Neural-network predictions for real and hypothetical materials

rhombohedral ZrS2 (zirconium disulfide) (R-3m), Ti at the Zr position by ML-r²SCAN+rVV10 with HSE06 band edges (remark: further charges may be stable) -> acceptor ionization energy (0/−) 1.60 eV